crystal	symmetry	case	method	remark	result
Na8P2S	C2/m, monoclinic	-	ML-r²SCAN+rVV10	-	mean electron mass 0.189 electron masses
Ag2O9Ti4	C2/m, monoclinic	-	ML-hybrid DFT (HSE06)	-	estimated band gap 3.28 eV
a-S-Mg-Ge (25 at.% Mg and 24 at.% Ge, balance S)	-	-	ML-r²SCAN with HSE06's shift	a learned potential made the glass; this method failed a lab check	estimated Tauc gap 2.22 eV
B11Cl2H19NO3RuS2	P-1, triclinic	-	ML-r²SCAN+rVV10	-	mean electron mass 16.1 electron masses
Bi4Cs6O17P2Tl2	C2/c, monoclinic	-	ML-DFT (r2SCAN)	-	estimated band gap 2.28 eV
amorphous Al72Si28 oxynitride with 22% N	-	-	ML-r²SCAN with HSE06's shift	a learned potential made the glass; this method failed a lab check	estimated Tauc gap 5.26 eV
CuCa2(HSO4)(H2SO4)3·2H2O	P1	-	ML-DFT (r2SCAN)	-	static permittivity 6.7
Ba0.5Sr0.5Zr0.25Sn0.75O3/NaSbO3 on KNbO3(001)	-	-	an ML model of a dielectric-dependent hybrid + SOC	this method failed a lab check	electron barrier from the first layer into the second -2.60 eV
CaHfO3	R-3	(0001) surface	ML-DFT (r2SCAN)	-	ionization potential 4.17 eV
In2N4SiZn	Pna2_1, orthorhombic	(010) facet	ML-DFT (r2SCAN)	-	adsorption energy of H by r2SCAN -1.13 eV
CeMgTl	P-62m, hexagonal	-	ML-DFT (r2SCAN)	-	energy of formation -0.40 eV per atom
Yb3Ge5 deposited on aluminum nitride (0001)	-	-	ML-r²SCAN with HSE06 band edges	this method failed a lab check	electron barrier 2.20 eV